# Estimates from a network trained on simulations for known or invented materials (not first-principles results)

With ML-r²SCAN, we obtain for Rh₃NiTa [I4̄m2, #119] an Im ε_inter at ħω = 1 eV of 57.
Calculations on hexagonal TaS₂(0001) with a tetragonal MnGa(101) overlayer with ML-r²SCAN+rVV10 yield a contact potential across the interface of -1.6 eV.
With ML-r²SCAN + SOC, we obtain for Ru₂In₃K₃O₁₁ [P6₃/mmc, #194] a r2SCAN-calculated gap including spin-orbit effects of 1.4 eV.
With ML-HSE06, of the electrons alone, at long wavelengths, we obtain for Al₃RhO₆ [P1̄, #2] a refractive index of 1.9.
With ML-r²SCAN + SOC, we obtain for K2Au(IO3)5 [Cmc21] a conduction-band spin-splitting constant α of 0.147 eV Å.
With ML-r²SCAN, we obtain for Rh₂Ca₂O₇ [Fd3̄m, #227] a DOS at EF of 0.42 per eV per atom.
With ML-r²SCAN+U and HSE06, we obtain for MoCaCrS₆ [P4₂nm, #102] a strongest IR peak position of 358 cm-1.
With ML-r²SCAN shifted to the HSE06 gap, we obtain for Ag₂CsB₆O₁₀Br [Pnma, #62] a direct absorption edge (α = 1 μm⁻¹) of 5.1 eV.